A fitted model's guesses for possibly hypothetical materials:

Within ML-r2SCAN and r2SCAN+rVV10, Cs$_9$AsTe$_3$ (space group No. 221) is found to have a static dielectric constant ε$_0$ of 9.7.
TlGa$_5$Ag$_3$I$_9$ (space group No. 60) was studied in ML-r2SCAN and r2SCAN+rVV10, where its static dielectric constant ε$_0$ equals 22.4.
La$_3$O$_3$S (space group No. 148) was studied in ML-r2SCAN meta-GGA, where its static dielectric constant ε$_0$ equals 18.7.
Within ML-r2SCAN meta-GGA, ordered ScGa$_{0.5}$In$_{0.5}$O$_3$ (space group No. 147) is found to have a static dielectric constant ε$_0$ of 16.3.
copper(II) molybdate (space group No. 2) was studied in ML-PBEsol+U, where its static dielectric constant ε$_0$ equals 13.3.
Within ML-r2SCANh, ordered Na$_{1.5}$Li$_{0.5}$Cr$_2$O$_7$ (space group No. 2) is found to have a static dielectric constant ε$_0$ of 6.6.
Within ML-r2SCAN+U and HSE06, CuSi$_2$O$_4$(OH) (space group No. 2) is found to have a static dielectric constant ε$_0$ of 4.60.
Al4N2SeS (space group I-4) was studied in ML-r2SCAN meta-GGA, where its static dielectric constant ε$_0$ equals 9.7.
Ca3ScGaSi3O12 (space group I4/m) was studied in ML-r2SCANh, where its static dielectric constant ε$_0$ equals 11.2.
Within ML-r2SCAN and r2SCAN+rVV10, Na$_2$PbPuS$_4$ (space group No. 10) is found to have a static dielectric constant ε$_0$ of 22.2.
Within ML-r2SCAN meta-GGA, K$_2$SrO$_2$(O$_2$) (space group No. 129) is found to have a static dielectric constant ε$_0$ of 9.6.
Within ML-r2SCAN meta-GGA, Ca$_4$N$_2$S (space group No. 63) is found to have a static dielectric constant ε$_0$ of 19.9.